Read every value below as a machine-learned estimate of what the stated method would give, not as a calculation or measurement. Some random noise has been added.

Q: What is the ML-estimated r2SCAN segregation energy (best interface site versus semiconductor bulk, negative values favour pile-up) for one S atom in place of a host Si atom at the interface between Sr and Si(110) (remark: an idealized interface)? A: -3.19 eV.
At the ML-estimated r2SCAN level, the segregation energy per atom (most stable interface position minus a position inside the semiconductor) for Ni at an interstitial site located at the SiGe(001)/C49-TiSi2 boundary (remark: an idealized interface) is about -1.58 eV.
When a single F interstitial at the buried interface of GdSi-covered Si(110) (remark: an idealized interface) is treated with ML-estimated r2SCAN, the dopant segregation energy is -3.3 eV.
The table lists the ML-estimated r2SCAN interfacial segregation energy for the ScGe/Ge(001) interface with an interstitial Mn atom (remark: an idealized interface) as -2.11 eV.
The ML-estimated r2SCAN functional places the dopant segregation energy for S occupying one Si site at the plane of contact between amorphous Al0.6Hf0.4O1.7 and SiGe(001) (remark: an idealized interface; a learned potential made the glass) at -1.1 eV.
Applied to an interface between amorphous SiO2 and SiGe3(001) containing Bi at a site normally held by Si (remark: an idealized interface; a learned potential made the glass), ML-estimated r2SCAN gives the energy of segregation (dopant at the optimal interface site minus dopant in the semiconductor) as about 0.0 eV.
The ML-estimated r2SCAN functional places the segregation energy (negative when the best interface site is more stable than a site inside the semiconductor) for the As-on-Si substitution at the Y5Ge3/Si(001) interface (remark: an idealized interface) at about -1.2 eV.
The ML-estimated r2SCAN functional places the segregation energy (best interface site versus semiconductor bulk, negative values favour pile-up) for S at a site normally held by Si at the Si(001) face beneath a layer of amorphous Mg0.8Al0.2O1.1 (remark: an idealized interface; a learned potential made the glass) at about -1.3 eV.
Using ML-estimated r2SCAN, we find that the segregation energy (best interface site versus semiconductor bulk, negative values favour pile-up) for the ZrC/Si(110) heterointerface hosting the Be-on-Si substitution (remark: an idealized interface) is about -2.46 eV.
Note that the ML-estimated r2SCAN segregation energy (minimum dopant energy over interface sites minus its energy within the semiconductor) for Bi on the Si sublattice at the interface that Si(110) forms with ZrSi (FeB type) (remark: an idealized interface) is -0.3 eV.
